Estimates from a network trained on simulations for possibly hypothetical materials (not calculations):

[ML-r2SCAN meta-GGA] Al2Cu4Ca [No. 139]: estimated bandgap energy = 0.0 eV
[ML-r2SCAN meta-GGA] TbTaO4 (terbium tantalate) [No. 166]: static dielectric constant = 20
[ML-r2SCAN with HSE06 band edges] LaMg2TaN4 [Pmn21], La vacancy, in the growth that favours it most (remark: further charges may be stable): defect formation energy at mid-gap = 5.5 eV
[ML-r2SCAN+rVV10] (100)-oriented AlMn3Si2 surface [No. 99]: E_surf = 2.0 J/m²
[ML-r2SCAN meta-GGA] crystalline Ir3Au in contact with a-Al2O3 (remark: a learned potential made the glass): work of adhesion Wad for rigid separation = 1.1 J/m²
[ML-r2SCAN meta-GGA] Ta3Si on amorphous Al2O3 (remark: a learned potential made the glass): work of adhesion Wad for rigid separation = 2.0 J/m²
[ML-HSE06 hybrid DFT] C4H7NaN2O3 [C2221]: estimated bandgap energy = 5.9 eV
[ML-r2SCAN+rVV10] tin titanium zinc oxide glass (Sn0.74Ti0.15Zn0.11O1.89) (remark: a learned potential made the glass): density ρ = 6.2 g/cm3
[ML-r2SCAN meta-GGA] Sr3Al2N4 [C2/c]: effective hole mass = 1.4 m_0
[ML-r2SCAN with HSE06 band edges] CdP2 [Pna21], interstitial H, in the growth that favours it most (remark: further charges may be stable): defect formation energy at mid-gap = 1.6 eV
[ML-HSE06 hybrid DFT] Ga4MnZnSe8 [No. 146]: ε∞ = 6.4
[ML-r2SCAN meta-GGA] Al3Au2Ba3 [No. 63]: plasma energy = 2.5 eV
[ML-r2SCAN meta-GGA] (001)-oriented BeLi3C2 surface [No. 8]: E_surf = 0.4 J/m²
[ML-r2SCAN+rVV10] ZrN(100)/GaS monolayer contact: work of adhesion W_adh for rigid separation = 1.5 J/m²
[ML-r2SCAN+rVV10] tetragonal HfO2(001) deposited on InPS4(100) (remark: this method failed a lab check): interfacial work of separation = 0.4 J/m²
[ML-r2SCAN meta-GGA] (01-12)-oriented AuPdSr2Ba2 surface [No. 156]: E_surf = 0.4 J/m²
[ML-r2SCAN meta-GGA] BAsSe [Pbca], (410) surface, from the bulk band edges: IP = 5.3 eV
[ML-r2SCAN meta-GGA] Zn3Pd5 [No. 55]: estimated bandgap energy = 0.0 eV
[ML-r2SCAN+rVV10] Rb3KTl2H6 [P-3m1]: E_form = -0.2 eV/atom
[ML-r2SCAN+rVV10] HgRb2Se2 [No. 72]: me* = 0.3 m_0
[ML-r2SCAN meta-GGA] Ge13Si18P [No. 6]: B0 = 81 GPa
[ML-r2SCAN meta-GGA] (010)-oriented HgAuPtRhZr2 surface [No. 38]: WF = 4.3 eV
[ML-r2SCAN meta-GGA] PtPdNi4 [No. 12]: plasma energy = 5.7 eV
[ML-r2SCAN+rVV10 with HSE06 band edges] monolayer BiOI on TiSe2 (remark: this method failed a lab check): electron Schottky barrier = 0.6 eV
[ML-r2SCAN+rVV10, quasi-harmonic to first order] SnCa2Se4 [No. 55]: mean linear thermal expansion coefficient at 300 K from r2SCAN = 15 ppm/K
[ML-r2SCAN+U] CrAlCdO4 [No. 62]: B0 = 197 GPa
[ML-r2SCAN with HSE06 band edges] SrSc2O4 [Pnma], Zn on Sc's site, in the growth that favours it most (remark: further charges may be stable): defect formation energy at mid-gap = 0.2 eV
[ML-r2SCAN+rVV10] Ge-Se-Te-Sb glass (28 at.% Se, 21 at.% Te and 10 at.% Sb, balance Ge) (remark: a learned potential made the glass): Young's modulus (Y) = 28 GPa
[ML-r2SCAN+rVV10] titanium niobium oxide glass (Ti0.58Nb0.42O2.21) (remark: a learned potential made the glass): density ρ = 4.2 g/cm3
[ML-r2SCAN+rVV10 with HSE06 band edges] film of YbSi2(10-11) on Ag2BaS2(0001) (remark: this method failed a lab check): electron Schottky barrier = 0.4 eV
[ML-DD-r2SCANH with spin-orbit coupling] Cd3K2Ge2S8 [No. 5]: estimated bandgap energy = 3.8 eV
[ML-r2SCAN meta-GGA] ThS2 (thorium disulfide) [No. 164]: E_form = -2.1 eV/atom